# Neural-network predictions (not calculations)

C12H12BrP in C2/m by ML-r2SCAN+rVV10 shifted to the HSE06 gap -> n<sub>c</sub>(589 nm) 1.89
FeY<sub>2</sub>S<sub>4</sub> in #227 by ML-r2SCAN+U and PBEsol+U -> intensity of the strongest IR band 1958 km/mol
Sn<sub>2</sub>GeTe<sub>2</sub>As<sub>2</sub>S<sub>4</sub> in #81 by ML-PBEsol -> elastic modulus 29.7 GPa
Cr<sub>5</sub>O<sub>2</sub>(NbO<sub>4</sub>)<sub>2</sub> in #2 by ML-r2SCAN+U shifted to the HSE06 gap -> photovoltaic efficiency limit of a 0.5 μm film from direct optical transitions 21.7 %